Surrogate-model predictions

crystal	functional	remark	work of separation W_sep [J m-2]
Fm-3m Ir(100) on Fm-3m Rb2S(111)	surrogate r2SCAN+rVV10	this method failed a lab check: work of separation	0.55
Ir(001) deposited on TiSi2(001) (C49 type)	surrogate r2SCAN+rVV10	this method has passed no lab check, and failed one on pairs that react	5.28
Im-3m Cs(110) on C2/m CuAl(11-2)	surrogate r2SCAN+rVV10	-	0.9
PdHg(110) with a TaS2(0001) overlayer	surrogate r2SCAN+rVV10	-	1
Cmcm ZrSi(111) on Fm-3m Cu(111)	surrogate r2SCAN+rVV10	-	2.8
HfIr3(111) with a NbIr(100) overlayer	surrogate r2SCAN+rVV10	-	4.98
cubic ZnS(110) with a K2Pt(110) overlayer	surrogate r2SCAN+rVV10	-	0.82
P-6m2 MoC(11-20) on P63/mmc Nb2AlC(0001)	surrogate r2SCAN+rVV10	-	5.17